ML estimates for known or invented materials.

CaIn2S4 (#62), In-on-Ca antisite | ML-DD-RSH-CAM (remark: further charges may be stable) | E(+/0) - E_VBM 1.9 eV
columbite-type NiNb2O6 | ML-r2SCAN | average linear thermal expansivity at T = 300 K 6 ppm/°C
Sr2ZnTeO6 (#156), (0001) slab, from the bulk band edges | ML-r2SCAN+U | E_vac − E_VBM 5.5 eV
NaSbO3/BiGaO3 heterojunction (substrate: PbTiO3(001)) | an ML model of a dielectric-dependent hybrid + SOC (remark: this method failed a lab check) | conduction-band offset (second layer minus the first layer) 1.7 eV
Al0.8125Ga0.1875As0.25Sb0.75/In0.875Al0.125As0.75Sb0.25 heterojunction (substrate: GaSb(001)) | ML-HSE06 + SOC (remark: this method failed a lab check) | valence-band offset (first layer minus the second layer) 0.0 eV
NaTi7Sn2C6 (#187) | ML-r2SCAN | predicted band gap E_g 0.0 eV
Cs2MnSnTe4 (#70) | ML-r2SCAN+rVV10 and PBEsol+U | static dielectric constant 10
HfZrZn4Rh6 (P-3m1) | ML-r2SCAN | unscreened plasma frequency 3.8 eV
a-SiO2–NiCr interface | ML-r2SCAN (remark: a learned potential made the glass; this method failed a lab check) | effective workfunction Φ_eff 4.3 eV
YTaO4 (#14), vacancy on the O sublattice | ML-DD-RSH-CAM (remark: further charges may be stable) | E(+/0) - E_VBM 5.1 eV
Y3HfFe4Si8Rh6 (#123) | ML-r2SCAN | predicted band gap E_g 0.0 eV
RbTlHgSe3 (#1) | ML-HSE06 | predicted band gap E_g 1.6 eV
Hf (P63/mmc), dilute Si solute | ML-r2SCAN | solution energy relative to the elemental solute -0.6 eV
RbPtAg (#39) | ML-r2SCAN, quasi-harmonic to first order | mean linear thermal expansion coefficient at 300 K from r2SCAN 18 ppm/°C
Sr3Nb on amorphous HfO2 | ML-r2SCAN (remark: a learned potential made the glass; this method failed a lab check) | effective workfunction Φ_eff 3.2 eV
NiSb/CdS(000-1) interface | ML-r2SCAN with HSE06 band edges (remark: this method failed a lab check) | barrier height Φ_Bn 0.6 eV
In0.3125Al0.4375Ga0.25As/GaSb0.125P0.875 heterojunction (substrate: GaAs(001)) | ML-HSE06 + SOC (remark: this method failed a lab check) | conduction-band offset (second layer minus the first layer) 0.0 eV
VMoB (#63) | ML-r2SCAN | intrinsic resistivity at 300 K 13 micro-ohm cm
Ba2MgN2 (#36) | ML-r2SCAN and r2SCAN+rVV10 | static dielectric constant 24
Hf6Co16P7 (#225), (110) slab | an ML model of the study of adsorption in HSE06 (starting from r2SCAN's structures) | energy of chlorine adsorption with the Heyd–Scuseria–Ernzerhof (HSE06) functional -2.7 eV
ordered K2Mg0.6Cd0.4Br4 (#12) | ML-r2SCAN and r2SCAN+rVV10 | static dielectric constant 7
ordered BeSe0.75S0.25 (#31) | ML-r2SCAN | shear elastic modulus 58 GPa
orthorhombic CaCl2(010) on an orthorhombic Ba2ZnBi2(110) substrate | ML-r2SCAN+rVV10 with HSE06 band edges | valence-band offset (film minus the substrate) -5.3 eV
Ac2FeAlO6 (#4) | ML-r2SCAN+U (remark: without LO-TO splitting) | maximum zone-center phonon frequency (no LO-TO splitting) 732 1/cm
BaTeO3 (#11), N-on-O substitution | ML-r2SCAN with HSE06 band edges (remark: further charges may be stable) | E(0/−) - E_VBM 1.8 eV
BaPd2O5 (C2) | ML-r2SCAN (remark: without LO-TO splitting) | maximum zone-center phonon frequency (no LO-TO splitting) 656 1/cm
AgAu15 (#187) | ML-r2SCAN | ΔH_f 0.0 eV atom⁻¹
YRh3 (#62) | ML-r2SCAN | intrinsic resistivity at 300 K 66 micro-ohm cm
Al (#194), isolated Nb solute atom | ML-r2SCAN | solution energy relative to the elemental solute -1.0 eV
a-Ho0.8Ta0.2O1.7/1L-MoS2 interface | ML-r2SCAN with hybrid band edges (remark: a learned potential made the glass; this method failed a lab check; 4f levels left out) | conduction band offset (insulator minus the semiconductor) 3.2 eV
BaPdSn2 (#166) | ML-r2SCAN | unscreened plasma frequency 4.1 eV
Rb9Y5Zn12Sn (#11) | ML-PBEsol | compression modulus 17 GPa